Output of a DFT surrogate for known or invented materials (not first-principles results)

Formula & Functional & Remark & Refractive index (633 nm) \\
\hline
amorphous B77Mo23 oxynitride with 74% N & ML-r2SCAN with HSE06's shift & a learned potential made the glass; this method failed a lab check & 2.063 \\
amorphous In–Ga–Sn–Zn–O (28 at.% In, 4.7 at.% Ga, 4.7 at.% Sn, 2 at.% Zn and 60.6 at.% O) & ML-r2SCAN with HSE06's shift & a learned potential made the glass; this method failed a lab check & 2.111 \\
amorphous Sr54Zr43S3 oxide & ML-r2SCAN with HSE06's shift & a learned potential made the glass; this method failed a lab check & 1.923 \\
amorphous Ge–Zn–O (32.7 at.% Ge, 1 at.% Zn and 66.3 at.% O) & ML-r2SCAN with HSE06's shift & a learned potential made the glass; this method failed a lab check & 1.647 \\
amorphous Hf–Ba–O (24.8 at.% Hf, 12.8 at.% Ba and 62.4 at.% O) & ML-r2SCAN with HSE06's shift & a learned potential made the glass; this method failed a lab check & 1.950 \\
amorphous Zr–Ta–Nb–O–N (14.2 at.% Zr, 9.5 at.% Ta, 7.9 at.% Nb, 61.6 at.% O and 6.8 at.% N) & ML-r2SCAN with HSE06's shift & a learned potential made the glass; this method failed a lab check & 2.270 \\
amorphous Zn–Ta–Ge–O (22.2 at.% Zn, 10.9 at.% Ta, 5.8 at.% Ge and 61.1 at.% O) & ML-r2SCAN with HSE06's shift & a learned potential made the glass; this method failed a lab check & 1.986 \\
amorphous Hf79B21 oxide & ML-r2SCAN with HSE06's shift & a learned potential made the glass; this method failed a lab check & 2.010 \\